Surrogate-model predictions

Q: What does ML-estimated HSE06 give for Mg on Hf's site next to O on Hf's site in HfO2 in Pca21 (remark: shallow levels aren't counted)?
A: The transition level above valence band (-4/-5) is 4.56 eV.

Q: What does ML-estimated HSE06 give for an In–Hf defect pair (In_Zr–Hf_Zr) in monoclinic zirconium oxide (remark: shallow levels aren't counted)?
A: The transition level above valence band (+1/0) is 0.41 eV.

Q: What does ML-estimated HSE06 give for a Zr–P defect pair (Zr_Al–P_Al) in θ-aluminium oxide (remark: shallow levels aren't counted)?
A: The transition level above valence band (+1/-1) is 5.15 eV.